Machine-learned estimates follow: all values approximate what the named method would give, and none is a calculation or measurement. Some random noise has been added.

ML-estimated r2SCAN relaxed work of adhesion for an interface holding an amount of phosphorus equivalent to 3/4 ML between Ni(111) and LaOBr(001) (remark: not checked against measurements): 0.0 J m-2.
For a system consisting of a complex of a B-for-Zn substitution and an interstitial Ti atom in cubic zinc telluride, the ML-estimated HSE06 binding energy (positive if they attract) (between neutral defects) is 1.4 eV.
The entry for As_Si-Sn_Si in 3C-SiC (F-43m, No. 216) records the ML-estimated HSE06 binding energy (positive if they attract) (between neutral defects) as 0.32 eV.
Estimated E_bind (neutral pair from neutral constituents, energy cost of separating the pair) for the complex formed by a Br-on-Ge substitution and the O interstitial (Br(Ge)–O(i)) in zinc-blende SiGe (long-range-ordered alloy) (ML-estimated HSE06): 2.5 eV.
For the beryllium-on-Si substitution at the a-La2O3/Si(100) interface (remark: an idealized interface; a learned potential made the glass), ML-estimated r2SCAN gives the dopant segregation energy (best interface site relative to the semiconductor interior, negative if the interface is preferred) as -0.57 eV.
Note that the ML-estimated HSE06 binding energy Eb for neutral defects (positive if bound) for a cadmium atom occupying a silicon lattice site neighboring a hydrogen atom occupying a silicon lattice site in zincblende SiGe (F-43m, No. 216, ordered alloy structure) is 0.7 eV.
The ML-estimated r2SCAN functional places the interface segregation energy for a substitutional phosphorus atom at an interface site in the Mo3Si/SiGe(110) stack (remark: an idealized interface) at about -1.1 eV.
Applied to the interface between Pd(111) and RuO2(100) containing 10.1 atoms of nitrogen per square nanometre (remark: not checked against measurements), ML-estimated r2SCAN gives the relaxed film-substrate work of separation as 0.53 J m-2.
